# Estimates from a network trained on simulations for known or invented materials (not first-principles results)

Sr3Cd4HgO8 (#62), promethium at the cadmium position by ML-r²SCAN+rVV10 with HSE06 band edges (remark: further charges may be stable; 4f levels left out) => (+1/0) CTL above the VBM 1.81 eV
Hf on AlAs(001) by ML-DFT-r2SCAN => areal energy density of the interface -0.04 J m⁻²